Rough figures, taken from calculations and perturbed at random

compound & system & method & remark & result \\
\hline
zinc-blende InP & P on In's site next to Zn on In's site & approximate HSE06 & - & binding energy (positive if they attract) (P_In(0) + Zn_In(-1) → P_In–Zn_In(-1)) 0.28 eV \\
monoclinic ZrO2 & complex of substitutional Ge on the Zr sublattice and a missing Zr atom & approximate HSE06 & Ge_Zr–v_Zr(-4) may not be converged; v_Zr can rearrange into a lower defect & binding energy (positive if they attract) (Ge_Zr(0) + v_Zr(-4) → Ge_Zr–v_Zr(-4)) 0.77 eV \\
germanium & nearest-neighbor pair of an O interstitial and In on the Ge site & approximate HSE06 & - & binding energy for all-neutral constituents 0.17 eV \\
α-Al2O3 & +1 state of Ga_int & approximate r2SCAN & - & activation energy for migration (in all three dimensions) 1.36 eV \\